{"compound": "SiYOx glass (Si:Y = 59:41)", "method": "ML-r2SCAN with HSE06's shift", "remark": "a learned potential made the glass; this method failed a lab check", "predicted Tauc gap [eV]": 6.42}
{"compound": "AlSiYGeOx glass (Al:Si:Y:Ge = 61:17:16:6)", "method": "ML-r2SCAN with HSE06's shift", "remark": "a learned potential made the glass; this method failed a lab check", "predicted Tauc gap [eV]": 5.68}
{"compound": "TiMgSiOx glass (Ti:Mg:Si = 38:34:28)", "method": "ML-r2SCAN with HSE06's shift", "remark": "a learned potential made the glass; this method failed a lab check", "predicted Tauc gap [eV]": 4.43}
{"compound": "HfTaAlOx glass (Hf:Ta:Al = 71:19:10)", "method": "ML-r2SCAN with HSE06's shift", "remark": "a learned potential made the glass; this method failed a lab check", "predicted Tauc gap [eV]": 5.02}
{"compound": "amorphous Si89Zr11 oxynitride with 44% N", "method": "ML-r2SCAN with HSE06's shift", "remark": "a learned potential made the glass; this method failed a lab check", "predicted Tauc gap [eV]": 3.92}
{"compound": "NbZrLaOx glass (Nb:Zr:La = 41:34:25)", "method": "ML-r2SCAN with HSE06's shift", "remark": "a learned potential made the glass; this method failed a lab check", "predicted Tauc gap [eV]": 4.50}
{"compound": "HfNaOx glass (Hf:Na = 83:17)", "method": "ML-r2SCAN with HSE06's shift", "remark": "a learned potential made the glass; this method failed a lab check", "predicted Tauc gap [eV]": 5.53}
{"compound": "Al–Se–S glass (39 at.% Al, 17 at.% Se and 44 at.% S)", "method": "ML-r2SCAN with HSE06's shift", "remark": "a learned potential made the glass; this method failed a lab check", "predicted Tauc gap [eV]": 3.22}
{"compound": "amorphous Si53Ta47 oxide", "method": "ML-r2SCAN with HSE06's shift", "remark": "a learned potential made the glass; this method failed a lab check", "predicted Tauc gap [eV]": 5.12}
{"compound": "amorphous Ge29In8Te63", "method": "ML-r2SCAN with HSE06's shift", "remark": "a learned potential made the glass; this method failed a lab check", "predicted Tauc gap [eV]": 0.51}
{"compound": "aluminum scandium oxide glass (Al0.82Sc0.18O1.5)", "method": "ML-r2SCAN with HSE06's shift", "remark": "a learned potential made the glass; this method failed a lab check", "predicted Tauc gap [eV]": 5.95}
{"compound": "Hf-Nb-Al-O-N glass (cation ratio Hf:Nb:Al = 72:16:12, N/(N+O) = 0.22)", "method": "ML-r2SCAN with HSE06's shift", "remark": "a learned potential made the glass; this method failed a lab check", "predicted Tauc gap [eV]": 3.51}
{"compound": "amorphous Nb38B31Si31 oxide", "method": "ML-r2SCAN with HSE06's shift", "remark": "a learned potential made the glass; this method failed a lab check", "predicted Tauc gap [eV]": 4.59}
{"compound": "TiHfLuOx glass (Ti:Hf:Lu = 46:44:10)", "method": "ML-r2SCAN with HSE06's shift", "remark": "a learned potential made the glass; this method failed a lab check", "predicted Tauc gap [eV]": 4.23}
{"compound": "Ca–As–Se glass (74 at.% Ca, 3 at.% As and 23 at.% Se)", "method": "ML-r2SCAN with HSE06's shift", "remark": "a learned potential made the glass; this method failed a lab check", "predicted Tauc gap [eV]": 2.37}
{"compound": "MgHfSiOx glass (Mg:Hf:Si = 43:42:15)", "method": "ML-r2SCAN with HSE06's shift", "remark": "a learned potential made the glass; this method failed a lab check", "predicted Tauc gap [eV]": 5.75}